Crystal; Space group; System; Method; Remark; Result
SrHg2O2I2; Cmc21; Li on Sr's site; ML-HSE06; further charges may be stable; acceptor ionization energy (0/1−) 0.42 eV
amorphous Te₀.₄₅As₀.₃₂Ge₀.₂₃; -; -; ML-r2SCAN with HSE06's shift; "a learned potential made the glass; this method failed a lab check"; estimated Tauc bandgap Eg 0.64 eV
Ba2Bi2S5; P21/c; (001) surface; ML-r2SCAN; -; surface energy σ 0.38 J/m^2
(401̄)-oriented monoclinic Sc₃Nb₃Sn₂O₁₆ surface; C2/m; -; ML-r2SCAN+rVV10; -; surface energy σ 1.21 J/m^2
(101̄)-oriented monoclinic Rb₂MgSc₂Te₅ surface; C2/m; -; ML-r2SCAN+rVV10; -; surface energy σ 0.37 J/m^2
(101̄0)-oriented hexagonal MgZnNiSb₂ surface; P6₃mc; -; ML-r2SCAN; -; surface energy σ 0.61 J/m^2
amorphous hafnium scandium oxynitride (Sc/(Hf+Sc) = 0.27, N/(N+O) = 0.5); -; -; ML-r2SCAN+rVV10; a learned potential made the glass; mass density 8.56 g/cm³
monoclinic BaPt(VO₄)₂; C2/m; -; ML-HSE06; -; estimated band gap Eg 3.24 eV
Mo₃Os/GaN(0001) stack; -; -; ML-r2SCAN; -; interface energy 1.92 J/m^2
monoclinic Ca₄Ga₄Si₂Ni₅Pt; Cm; -; ML-r2SCAN; -; heat of formation -0.60 eV atom⁻¹
trigonal CuMnRhO₆; P3̄1c; -; ML-PBEsol; -; bulk modulus 179 GPa
tetragonal AcBi₂O₄Br; P4/mmm; -; ML-r2SCAN; without LO-TO splitting; highest Γ-point phonon frequency 508 cm^-1
amorphous Hf₀.₇₄La₀.₁₆P₀.₁O₁.₉₇; -; -; ML-r2SCAN; a learned potential made the glass; static k value 17.9
amorphous SiO₂–HfO₂ dielectric stack whose bismuth oxide interlayer contains 3.6×10¹⁴ cations per square centimetre; -; -; ML-r2SCAN; "a learned potential made the glass; this method failed a lab check; the HfO2 is largely crystalline"; ΔVt -0.719 V
tetragonal Sc₂VO₄(NO₄); I4̄m2; point defect Vac_V×, V-rich conditions; ML-r2SCAN; -; formation energy 12.71 eV
(101)-oriented tetragonal Er₅Pt₂Bi surface; I4/mcm; -; ML-r2SCAN; -; surface energy σ 1.05 J/m^2
film of Cmcm BaZnOS(010) on Pnma YF₃(010); -; -; ML-r2SCAN+rVV10; this method failed a lab check; interfacial work of separation 0.49 J/m^2
largely disordered SrMg on an a-Al₂O₃ substrate, with 7 O/nm² at the interface; -; -; ML-r2SCAN; a learned potential made the glass; work of adhesion Wad for rigid separation 2.73 J/m^2
GdLa17Ga6O36; P1; (11-1) surface; ML-r2SCAN; -; surface energy σ 1.01 J/m^2
monoclinic Hf₄Zr₄Te₃Ru₄S; Pm; -; ML-r2SCAN; -; free-carrier plasma frequency 2.39 eV
(110)-oriented tetragonal ZrS surface; P4/nmm; -; ML-r2SCAN; -; workfunction 2.99 eV
orthorhombic La₅Sn₂Bi₂; Cmc2₁; -; ML-r2SCAN; -; heat of formation -1.03 eV atom⁻¹
Fm-3m KF(100) on P4/nmm Bi2OS2(001); -; -; ML-r2SCAN+rVV10; this method failed a lab check; interfacial work of separation 0.29 J/m^2
CdS0.25Se0.75/InAs on InAs(001); -; -; ML-HSE06 with spin–orbit coupling; this method failed a lab check; valence band offset (first layer relative to the second layer) -0.85 eV